formula & method & result \\
\hline
In0.1875Al0.8125Sb/In0.9375Ga0.0625As on InP(001) & ML-HSE06+SOC & estimated band gap E$_g$ of In$_{0.1875}$Al$_{0.8125}$Sb 0.89 eV \\
Hg$_{0.6875}$Zn$_{0.3125}$Se$_{0.0625}$Te$_{0.9375}$/Hg$_x$Cd$_{1-x}$Te (x = 0.125) heterojunction on MgTe(110) & ML-HSE06+SOC & estimated band gap E$_g$ of Hg$_{0.6875}$Zn$_{0.3125}$Se$_{0.0625}$Te$_{0.9375}$ 0.154 eV \\
AlAs$_{1-x}$P$_x$ (x = 0.5625)/AlSb heterojunction on GaAs(001) & ML-HSE06+SOC & estimated band gap E$_g$ of AlAs$_{0.4375}$P$_{0.5625}$ 1.95 eV \\
In$_{0.1875}$Al$_{0.6875}$Ga$_{0.125}$As/Al$_{0.5625}$Ga$_{0.4375}$As$_{0.25}$Sb$_{0.75}$ heterojunction on Al$_{0.625}$Ga$_{0.375}$P(001) & ML-HSE06+SOC & estimated band gap E$_g$ of In$_{0.1875}$Al$_{0.6875}$Ga$_{0.125}$As 1.48 eV \\
Mg$_x$Zn$_{1-x}$O (x = 0.25)/In$_{0.25}$Al$_{0.125}$Ga$_{0.625}$N heterojunction on AlN(0001) & ML-HSE06+SOC & estimated band gap E$_g$ of Mg$_{0.25}$Zn$_{0.75}$O 3.00 eV \\
In$_{0.875}$Al$_{0.125}$As$_{0.9375}$P$_{0.0625}$/In$_x$Ga$_{1-x}$P (x = 0.6875) heterojunction on InP(001) & ML-HSE06+SOC & estimated band gap E$_g$ of In$_{0.875}$Al$_{0.125}$As$_{0.9375}$P$_{0.0625}$ 0.66 eV \\
GaAs$_{1-x}$P$_x$ (x = 0.5)/Al$_{0.8125}$Ga$_{0.1875}$As$_{0.25}$P$_{0.75}$ heterojunction on GaAs(001) & ML-HSE06+SOC & estimated band gap E$_g$ of GaAs$_{0.5}$P$_{0.5}$ 1.71 eV \\
CdS/MgSe heterojunction on In$_{0.375}$Al$_{0.625}$As(001) & ML-HSE06+SOC & estimated band gap E$_g$ of CdS 2.10 eV \\
In$_x$Al$_{1-x}$N (x = 0.25)/Al$_x$Ga$_{1-x}$N (x = 0.125) heterojunction on GaN(0001) & ML-HSE06+SOC & estimated band gap E$_g$ of In$_{0.25}$Al$_{0.75}$N 3.47 eV \\
Al$_x$Ga$_{1-x}$N (x = 0.25)/Mg$_{0.125}$Cd$_{0.125}$Zn$_{0.75}$O heterojunction on Al$_{0.5}$Ga$_{0.5}$N(0001) & ML-HSE06+SOC & estimated band gap E$_g$ of Al$_{0.25}$Ga$_{0.75}$N 3.67 eV \\
GaP$_{1-x}$Sb$_x$ (x = 0.6875)/Si heterojunction on GaAs(110) & ML-HSE06+SOC & estimated band gap E$_g$ of GaP$_{0.3125}$Sb$_{0.6875}$ 0.57 eV \\
In$_{0.25}$Al$_{0.1875}$Ga$_{0.5625}$As/Al$_{0.0625}$Ga$_{0.9375}$As$_{0.75}$Sb$_{0.25}$ heterojunction on InP(001) & ML-HSE06+SOC & estimated band gap E$_g$ of In$_{0.25}$Al$_{0.1875}$Ga$_{0.5625}$As 0.94 eV \\
MgS0.5Se0.4375Te0.0625/In0.375Ga0.625As on InP(001) & ML-HSE06+SOC & estimated band gap E$_g$ of MgS$_{0.5}$Se$_{0.4375}$Te$_{0.0625}$ 3.38 eV \\
Zn$_x$Cd$_{1-x}$Te (x = 0.625)/Hg$_{0.5}$Cd$_{0.5}$Se$_{0.1875}$Te$_{0.8125}$ heterojunction on CdTe(001) & ML-HSE06+SOC & estimated band gap E$_g$ of Zn$_{0.625}$Cd$_{0.375}$Te 1.25 eV \\
In0.4375Ga0.5625As/GaAs on AlAs(001) & ML-HSE06+SOC & estimated band gap E$_g$ of In$_{0.4375}$Ga$_{0.5625}$As 0.79 eV \\
In$_x$Al$_{1-x}$As (x = 0.5)/Zn$_x$Cd$_{1-x}$Se (x = 0.1875) heterojunction on InP(001) & ML-HSE06+SOC & estimated band gap E$_g$ of In$_{0.5}$Al$_{0.5}$As 1.45 eV \\
In$_{0.875}$Ga$_{0.125}$As$_{0.375}$P$_{0.625}$/Zn$_{0.3125}$Cd$_{0.6875}$S$_{0.4375}$Se$_{0.5625}$ heterojunction on InP(110) & ML-HSE06+SOC & estimated band gap E$_g$ of In$_{0.875}$Ga$_{0.125}$As$_{0.375}$P$_{0.625}$ 1.02 eV \\
ZnO/In$_x$Al$_{1-x}$N (x = 0.125) heterojunction on AlN(0001) & ML-HSE06+SOC & estimated band gap E$_g$ of ZnO 2.37 eV \\
Si0.25Ge0.6875Sn0.0625/Si0.53125Ge0.46875 on Si0.93Ge0.07(110) & ML-HSE06+SOC & estimated band gap E$_g$ of Si$_{0.25}$Ge$_{0.6875}$Sn$_{0.0625}$ 0.345 eV \\
In$_{0.1875}$Al$_{0.125}$Ga$_{0.6875}$As/Al$_{0.625}$Ga$_{0.375}$As$_{0.125}$Sb$_{0.875}$ heterojunction on AlSb(001) & ML-HSE06+SOC & estimated band gap E$_g$ of In$_{0.1875}$Al$_{0.125}$Ga$_{0.6875}$As 0.248 eV \\
In$_{0.1875}$Ga$_{0.8125}$As$_{0.3125}$Sb$_{0.6875}$/Al$_{0.125}$Ga$_{0.875}$As$_{0.0625}$Sb$_{0.9375}$ heterojunction on AlP$_{0.25}$Sb$_{0.75}$(001) & ML-HSE06+SOC & estimated band gap E$_g$ of In$_{0.1875}$Ga$_{0.8125}$As$_{0.3125}$Sb$_{0.6875}$ 0.420 eV \\
In$_x$Ga$_{1-x}$As (x = 0.5625)/In$_{0.6875}$Ga$_{0.3125}$As$_{0.9375}$Sb$_{0.0625}$ heterojunction on In$_{0.25}$Ga$_{0.75}$As(001) & ML-HSE06+SOC & estimated band gap E$_g$ of In$_{0.5625}$Ga$_{0.4375}$As 0.67 eV \\
Al$_x$Ga$_{1-x}$N (x = 0.125)/In$_{0.375}$Al$_{0.1875}$Ga$_{0.4375}$N heterojunction on Al$_{0.1875}$Ga$_{0.8125}$N(10−10) & ML-HSE06+SOC & estimated band gap E$_g$ of Al$_{0.125}$Ga$_{0.875}$N 3.55 eV \\
AlSb/Al$_x$Ga$_{1-x}$Sb (x = 0.3125) heterojunction on InP(001) & ML-HSE06+SOC & estimated band gap E$_g$ of AlSb 1.10 eV \\
In$_{0.4375}$Ga$_{0.5625}$As$_{0.5625}$P$_{0.4375}$/AlP heterojunction on GaAs(001) & ML-HSE06+SOC & estimated band gap E$_g$ of In$_{0.4375}$Ga$_{0.5625}$As$_{0.5625}$P$_{0.4375}$ 1.28 eV \\
Mg$_x$Zn$_{1-x}$O (x = 0.25)/In$_x$Al$_{1-x}$N (x = 0.0625) heterojunction on ZnO(10−10) & ML-HSE06+SOC & estimated band gap E$_g$ of Mg$_{0.25}$Zn$_{0.75}$O 3.11 eV \\
Al$_x$Ga$_{1-x}$N (x = 0.6875)/In$_x$Al$_{1-x}$N (x = 0.125) heterojunction on In$_{0.125}$Al$_{0.875}$N(0001) & ML-HSE06+SOC & estimated band gap E$_g$ of Al$_{0.6875}$Ga$_{0.3125}$N 4.65 eV \\
In$_x$Ga$_{1-x}$Sb (x = 0.5625)/In$_x$Al$_{1-x}$Sb (x = 0.0625) heterojunction on In$_{0.25}$Al$_{0.75}$Sb(001) & ML-HSE06+SOC & estimated band gap E$_g$ of In$_{0.5625}$Ga$_{0.4375}$Sb 0.208 eV \\
Zn0.0625Mg0.9375Se/Hg0.3125Mg0.6875S0.875Te0.125 on InP(001) & ML-HSE06+SOC & estimated band gap E$_g$ of Zn$_{0.0625}$Mg$_{0.9375}$Se 3.47 eV \\
GaSb/In0.25Ga0.75As0.5625Sb0.4375 on InP(001) & ML-HSE06+SOC & estimated band gap E$_g$ of GaSb 0.66 eV \\
Hg0.375Cd0.625Se/ZnTe on InAs0.5625P0.4375(001) & ML-HSE06+SOC & estimated band gap E$_g$ of Hg$_{0.375}$Cd$_{0.625}$Se 0.67 eV \\
Ge$_{1-x}$Sn$_x$ (x = 0.0625)/GaAs$_{1-x}$P$_x$ (x = 0.375) heterojunction on ZnSe(110) & ML-HSE06+SOC & estimated band gap E$_g$ of Ge$_{0.9375}$Sn$_{0.0625}$ 0.472 eV \\